Ba2CoBi6 (P-3m1) was studied in ML-r2SCAN+rVV10, where its volume-specific absorption cross-section σ_abs/V of a small sphere in H₂O (700–1350 nm) equals 4.37 μm²/μm³.